Surrogate-model predictions

crystal, functional, remark, work of separation [J/m²]
PrAlO₃(112̄0)/HgF₂(110) stack, ML-r2SCAN+rVV10, -, 2.89
TiSi₂(010) [Cmcm]/cubic La(110) stack, ML-r2SCAN+rVV10, -, 3.08
Mo(110)/Ti₃AlC(100) stack, ML-r2SCAN+rVV10, -, 4.44
LaMg(100)/Ta₂C(011̄1) stack, ML-r2SCAN+rVV10, -, 2.23
Ni₂Ge(100)/Ca₂Ta₂O₇(100) stack, ML-r2SCAN+rVV10, this method failed a lab check: work of separation, 1.12
AgCoO₂(101̄0)/Sr₄P₂O(110) stack, ML-r2SCAN+rVV10, -, 1.01
AlGaN₂(100) [wurtzite (11-20)]/ZnPtF₆(011̄2) stack, ML-r2SCAN+rVV10, -, 1.69
Fd-3m Si(100) on P-4m2 AlInP2(112) [zincblende (110)], ML-r2SCAN+rVV10, -, 1.53
Pnma ZrGe(010) on Pm-3m ScRh3(100), ML-r2SCAN+rVV10, -, 4.33
SiC(111)A [F4̄3m]/Ba₂BiSbO₆(0001) stack, ML-r2SCAN+rVV10, -, 2.7
YPt₂(100)/Re(101̄0) stack, ML-r2SCAN+rVV10, -, 3.58
Fd-3m Ge(110) on P43212 Cu2S(100), ML-r2SCAN+rVV10, -, 1.16